Estimates from a network trained on simulations for real and hypothetical materials

Cu4VBe in P6/mmm, (0001) surface plane; ML-RPBE; adsorption energy of OH by RPBE -0.78 eV
GeSiTe3 in R-3, (11-20) surface plane; ML-RPBE; adsorption energy of CH3 by RPBE 0.84 eV
In3O4 in P21/c, (010) surface; an ML model of the study of adsorption in HSE06 (starting from r2SCAN's structures); adsorption energy of H by HSE06 -0.59 eV
GaScAs2 in Pna21, (320) surface plane; an ML model of the study of adsorption in HSE06+D4 (starting from r2SCAN's structures); adsorption energy of H by HSE06+D4 0.18 eV
Cr5Nb3B4C3 in P6/mmm, (10-11) surface plane; ML-RPBE; adsorption energy of H by RPBE -0.67 eV
SiSnO4 in Cmmm, (241) surface; ML-RPBE; adsorption energy of CO by RPBE -0.65 eV
FeSrB4 in I4/mmm, (111) surface plane; ML-RPBE; adsorption energy of H by RPBE -0.88 eV
ZrY2O5 in Cmcm, (110) surface plane; ML-RPBE; adsorption energy of N by RPBE 2.19 eV